Estimates from a network trained on simulations for known or invented materials (not simulated directly).

ML-r2SCAN with HSE06 band edges gives In_O in Na10Y3Sc2I5O30 (space group R3) (remark: further charges may be stable) an ε(+1/0) − E_v of 2.8 eV. ML-DFT (r2SCAN) gives MgBi3 (space group Pm-3m) an E_form of 0.0 eV atom⁻¹.